Surrogate-model predictions

| Formula | Symmetry | System | Theory | Result |
|---|---|---|---|---|
| rutile GeO₂ | - | Mg–W complex (MgGe–WGe) | ML-HSE06 | complex binding energy (energy released on pairing) for (Mg_Ge-W_Ge) (q = +2) formed from Mg_Ge (q = 0) + W_Ge (q = +2) 0.63 eV |
| α-quartz SiO₂ | - | Zr–Cr complex (Zr_Si–Crᵢ) | surrogate HSE06 | complex binding energy (energy released on pairing) for Fermi level at the conduction band minimum 0.72 eV |
| monoclinic HfO₂ | P2₁/c, No. 14 | Li–Co complex (Li_Hf–Coᵢ) | estimated HSE06 | complex binding energy (energy released on pairing) for (Li_Hf-Coᵢ) (q = -2) formed from Li_Hf (q = -3) + Coᵢ (q = +1) 1.79 eV |
| zinc-blende GaP | - | S–Na complex (S_P–Naᵢ) | estimated HSE06 | complex binding energy (energy released on pairing) for (S_P-Naᵢ) (q = +2) formed from S_P (q = +1) + Naᵢ (q = +1) -0.45 eV |
| hexagonal La2O3 | P-3m1 | Al on La's site next to W on La's site | surrogate HSE06 | complex binding energy (energy released on pairing) for (Al_La-W_La) (q = +2) formed from Al_La (q = 0) + W_La (q = +2) 0.43 eV |
| N2 O1 Si2 | Cmc2₁, No. 36 | Ag–Be complex (AgSi–BeSi) | surrogate HSE06 | complex binding energy (energy released on pairing) for (Ag_Si-Be_Si) (q = -2) formed from Ag_Si (q = -1) + Be_Si (q = -1) 0.57 eV |
| beta-Ga2O3 | C2/m | Te on O's site next to W on Ga's site | ML-estimated HSE06 | complex binding energy (energy released on pairing) for (Te_O-W_Ga) (q = +5) formed from Te_O (q = +2) + W_Ga (q = +3) -1.4 eV |
| Si-I | - | Ag–Pd complex (AgSi–PdSi) | ML-estimated HSE06 | complex binding energy (energy released on pairing) for (Ag_Si-Pd_Si) (q = 0) formed from Ag_Si (q = 0) + Pd_Si (q = 0) 1.58 eV |
| 2H-WSe₂ | P6₃/mmc, No. 194 | Al–B complex (AlW–BW) | estimated HSE06 | complex binding energy (energy released on pairing) for neutral pair from neutral constituents 0.8 eV |
| beta-Si₃N₄ | - | Be–Hf complex (BeSi–HfSi) | ML-estimated HSE06 | complex binding energy (energy released on pairing) for Fermi level at the conduction band minimum -1.41 eV |
| Mg1 O1 | Fm3̄m, No. 225 | P–Sc complex (PMg–ScMg) | estimated HSE06 | complex binding energy (energy released on pairing) for (P_Mg-Sc_Mg) (q = +2) formed from P_Mg (q = +1) + Sc_Mg (q = +1) -0.07 eV |
| Hf1 O4 Zr1 | Pc, No. 7 | Ga–Sc complex (GaO–ScHf), compositionally ordered alloy | ML-HSE06 | complex binding energy (energy released on pairing) for (Ga_O-Sc_Hf) (q = -2) formed from Ga_O (q = -1) + Sc_Hf (q = -1) 0.05 eV |
| zinc-blende SiC | - | La–F complex (La_Si–Fᵢ) | surrogate HSE06 | complex binding energy (energy released on pairing) for (La_Si-Fᵢ) (q = -2) formed from La_Si (q = -1) + Fᵢ (q = -1) 0.29 eV |
| CuAu-I ordered InGaAs2 | P-4m2 | Mg on Ga's site next to Sb on Ga's site, an ordered alloy | ML-predicted HSE06 | complex binding energy (energy released on pairing) for Fermi level in the middle of the gap 0.48 eV |
| zinc-blende InP | - | La–Ni complex (La_In–Niᵢ) | estimated HSE06 | complex binding energy (energy released on pairing) for (La_In-Niᵢ) (q = +2) formed from La_In (q = 0) + Niᵢ (q = +2) 0.15 eV |
| rhombohedral LaAlO3 | R-3c | Sn on La's site next to a vacancy of La | ML-HSE06 | complex binding energy (energy released on pairing) for neutral pair from neutral constituents 4.12 eV |
| theta-Al₂O₃ | C2/m, No. 12 | Mg–Sr complex (MgAl–SrAl) | estimated HSE06 | complex binding energy (energy released on pairing) for (Mg_Al-Sr_Al) (q = 0) formed from Mg_Al (q = -1) + Sr_Al (q = +1) 0.84 eV |
| wurtzite GaN | - | Ga–Mn complex (Gaᵢ–Mnᵢ) | ML-predicted HSE06 | complex binding energy (energy released on pairing) for (Gaᵢ-Mnᵢ) (q = 0) formed from Gaᵢ (q = +1) + Mnᵢ (q = 0) + e⁻ 1.23 eV |
| cubic GaAs | - | Li–N complex (Liᵢ–Nᵢ) | surrogate HSE06 | complex binding energy (energy released on pairing) for (Liᵢ-Nᵢ) (q = 0) formed from Liᵢ (q = +1) + Nᵢ (q = -1) 0.89 eV |
| Ga1 In1 O4 Zn1 | P2/m, No. 10 | As–Zr complex (AsZn–ZrIn), compositionally ordered alloy | estimated HSE06 | complex binding energy (energy released on pairing) for (As_Zn-Zr_In) (q = +3) formed from As_Zn (q = +2) + Zr_In (q = +1) -0.46 eV |
| c-In₂O₃ | - | Al–Cd complex (AlIn–CdIn) | surrogate HSE06 | complex binding energy (energy released on pairing) for Fermi level in the middle of the gap 0.06 eV |
| C | Fd-3m | Sc on C's site next to interstitial Li | surrogate HSE06 | complex binding energy (energy released on pairing) for Fermi level at the valence band maximum 1.33 eV |
| anatase TiO₂ | I4₁/amd, No. 141 | Ti–Li complex (Ti_O–Liᵢ) | ML-estimated HSE06 | complex binding energy (energy released on pairing) for Fermi level at the host's own trapped hole's level -0.29 eV |
| hafnon (HfSiO₄) | - | B–P complex (BHf–PSi) | ML-HSE06 | complex binding energy (energy released on pairing) for (B_Hf-P_Si) (q = +1) formed from B_Hf (q = 0) + P_Si (q = +1) 0.53 eV |